ML-r2SCAN+rVV10 gives Pm-3m BaZrO3(100) on P-4m2 AlGaAs2(100) [zincblende (110)], fit 2 (remark: this method failed a lab check) an interfacial work of separation of 1.0 J/m^2.
ML-r2SCAN+rVV10 gives cubic VTc(110) on top of cubic BaSnO3(110), coincidence cell 2 (remark: this method failed a lab check) an interfacial work of separation of 3.1 J/m^2.
ML-r2SCAN+rVV10 gives Pm-3m KMgF3(110) on Pca21 ZrO2(100) (remark: this method failed a lab check) an interfacial work of separation of 1.6 J/m^2.
ML-r2SCAN+rVV10 gives cubic Na(110) on top of monoclinic BaBiO3(10-1) (remark: this method failed a lab check) an interfacial work of separation of 1.9 J/m^2.
ML-r2SCAN+rVV10 gives cubic HoHg(110) on top of monoclinic Ta2Se3(10-1) (remark: this method failed a lab check) an interfacial work of separation of 1.4 J/m^2.
ML-r2SCAN+rVV10 gives cubic PbF2(111) on top of cubic AlP(110) (remark: this method failed a lab check) an interfacial work of separation of 1.3 J/m^2.
ML-r2SCAN+rVV10 gives Pnma Cd2GeAs4(100) on I4/mcm Nb5Si3(101) (remark: this method failed a lab check) an interfacial work of separation of 2.5 J/m^2.
ML-r2SCAN+rVV10 gives cubic YbIn(111) on top of tetragonal AlInP2(100) [zincblende (110)] (remark: this method failed a lab check) an interfacial work of separation of 1.7 J/m^2.
ML-r2SCAN+rVV10 predicts that cubic Ti3InN(100) on top of tetragonal CuInS2(101), coincidence cell 2 (remark: this method failed a lab check) has an interfacial work of separation of 2.3 J/m^2.
ML-r2SCAN+rVV10 gives P-4m2 Si3Ge(110) [diamond structure (100)] on Fm-3m CaS(100) (remark: this method failed a lab check) an interfacial work of separation of 0.7 J/m^2.
ML-r2SCAN+rVV10 predicts that rhombohedral Bi2Te3(0001) on top of tetragonal BaHfN2(001), coincidence cell 2 (remark: this method failed a lab check) has an interfacial work of separation of 0.5 J/m^2.
ML-r2SCAN+rVV10 predicts that hexagonal TaB2(10-11) on top of tetragonal AlGaAs2(100) [zincblende (110)] (remark: this method failed a lab check) has an interfacial work of separation of 1.3 J/m^2.